Machine-learning estimates, not calculations

Crystal; Symmetry; System; Functional; Remark; Result
4H-SiC; -; Mg on C's site next to S on Si's site; surrogate HSE06; -; binding energy (positive if they attract) (between neutral defects) 4.74 eV
ZrO2; P21/c; O-site As with an adjacent O vacancy in the +1 charge state, monoclinic; surrogate r2SCAN; -; activation energy for migration 2.52 eV
zinc-blende GaP; -; lanthanum atom occupying a gallium site paired with a beryllium interstitial; ML-predicted HSE06; -; binding energy evaluated at the valence band's top 0.4 eV
bixbyite Sc2O3; -; Se-on-O substitution adjacent to one Zr atom in place of a host Sc atom; ML-estimated HSE06; shallow levels aren't counted; +3/+1 thermodynamic level (from VBM) 1.37 eV
β-Ga2O3; -; Be_i-Li_i pair; ML-HSE06; -; binding energy (Fermi level at mid-gap) -0.56 eV
hexagonal La2O3; -; chlorine at an oxygen site beside carbon on the oxygen site; estimated HSE06; -; complex binding energy with E_F at the conduction band's bottom 0.18 eV
cubic BN; -; C substituting for B immediately neighbouring Lu occupying one B site; ML-estimated HSE06; shallow levels aren't counted; energy of the +1/-1 transition above the valence band top 4.78 eV
germanium; -; Ag occupying one Ge site adjacent to O at an interstitial site; ML-predicted HSE06; -; complex binding energy, Ag_Ge(0) + O_i(0) → Ag_Ge–O_i(0) 0.41 eV
bixbyite In2O3; -; complex of As on the O sublattice and N on the O sublattice at nearest-neighbour separation; surrogate HSE06; shallow levels aren't counted; (+5/+4) level measured from the valence band maximum 0.18 eV
InGaZnO4; P2/m; complex of an Al_Zn substitution and Lu substituting for In, an ordered alloy; ML-HSE06; -; defect-pair binding energy for Al_Zn(+1) + Lu_In(0) → Al_Zn–Lu_In(+1) 0.04 eV
wurtzite GaN; -; complex of O substituting for N and one Mn atom in an interstitial position at nearest-neighbour separation; ML-HSE06; -; binding energy with pair and constituents neutral 0.26 eV
zircon-type HfSiO4; -; first-neighbour pair formed by Si at a site normally held by Hf and As substituting for Hf; ML-predicted HSE06; shallow levels aren't counted; ε(-1/-2) measured down from the conduction band edge 1.93 eV
zinc-blende ZnS; F-43m; extra Cr atom between lattice sites directly beside substitutional C on the S site; ML-HSE06; -; binding energy (positive if they attract) (C_S(-2) + Cr_i(0) → C_S–Cr_i(-2)) 0.7 eV
Cu2O; Pn-3m; Cu_O substitutional defect adjacent to substitutional Ca on the Cu site; surrogate HSE06; shallow levels aren't counted; ε(0/-1) referenced to the valence band edge 1.99 eV
Si; -; In_Si–V_Si pair in the -2 charge state, diamond-cubic; ML-estimated r2SCAN; -; long-range migration barrier 2.01 eV
sapphire (Al2O3); -; N interstitial beside Mn on the Al site; ML-HSE06; shallow levels aren't counted; position of the -2/-3 level above the VBM 7.94 eV